Surrogate-model predictions

We ran ML-predicted HSE06 on N on B's site next to W on B's site in h-BN (P63/mmc) and found that its Fermi-level-dependent binding energy at the conduction band's bottom is 1.92 eV. We ran ML-estimated HSE06 on platinum substituting for silicon beside gold in place of one silicon atom in diamond cubic Si (Fd-3m) and found that its fixed-charge binding energy for Au_Si(-1) + Pt_Si(0) → Au_Si–Pt_Si(-1) is 1.59 eV. We ran ML-estimated HSE06 on Si replacing a P atom paired with a H interstitial in zinc-blende InP and found that its pair binding energy at total charge 0 is 0.84 eV. We ran estimated HSE06 on the 1NN complex of substitutional Be on the La site with Sr at a site normally held by La in hexagonal La2O3 and found that its fixed-charge binding energy (q = -3) is -0.09 eV. We ran estimated HSE06 on N on Ge's site next to interstitial Co in zinc-blende SiGe (an ordered alloy) and found that its binding energy with the Fermi level at the valence band's top is 0.12 eV. When an extra Cu atom between lattice sites directly beside a single O vacancy in monoclinic HfO2 is calculated with ML-HSE06, the fixed-charge binding energy (q = +1) is 1.59 eV. We ran ML-estimated HSE06 on Te on the O sublattice with interstitial K as its nearest neighbour in monoclinic ZrO2 (P21/c) and found that its neutral-state association energy is 0.55 eV. When Zn on the Al sublattice as a nearest neighbour of the Be interstitial in α-Al2O3 is calculated with ML-estimated HSE06, the binding energy associated with Zn_Al(-1) + Be_i(+2) → Zn_Al–Be_i(+1) is 1.36 eV. When the P_Ge-Te_Ge pair in diamond-cubic Ge (Fd-3m) is calculated with ML-estimated HSE06, the equilibrium binding energy at mid-gap is -0.41 eV. We ran ML-HSE06 on the 1NN complex of a single Si atom replacing Ti with La at a site normally held by Ti in anatase (TiO2) and found that its binding energy (attraction positive) for La_Ti(0) + Si_Ti(0) → La_Ti–Si_Ti(0) is 0.48 eV. When potassium on the silicon site beside arsenic substituting for silicon in 3C-SiC (F-43m) is calculated with surrogate HSE06, the reaction energy gain for As_Si(+1) + K_Si(-2) → As_Si–K_Si(-1) is 1 eV. We ran estimated HSE06 on the Ag_Ca-C_Ca pair in fluorite CaF2 and found that its binding energy (positive if they attract) (Ag_Ca(-1) + C_Ca(-2) → Ag_Ca–C_Ca(-3)) is 0.13 eV. When the nearest-neighbour configuration of a single Ca atom replacing Cu and an extra H atom between lattice sites in Cu2O (Pn-3m) is calculated with surrogate HSE06, the binding energy (Fermi level at the valence band's top) is -0.41 eV. We ran ML-predicted HSE06 on one S atom in place of a host As atom paired with a single Ni atom replacing Ga at nearest-neighbour distance in zinc-blende GaAs (F-43m) and found that its binding energy when E_F lies at mid-gap is 0.53 eV. We ran ML-predicted HSE06 on the nearest-neighbour configuration of one Na atom in an interstitial position and the C-on-Te substitution in zinc-blende ZnTe and found that its neutral-state association energy is 2.46 eV. When interstitial H next to interstitial Mn in beta-Ga2O3 (C2/m) is calculated with ML-predicted HSE06, the binding energy of the complex formed via H_i(+1) + Mn_i(+3) → H_i–Mn_i(+4) is -0.87 eV.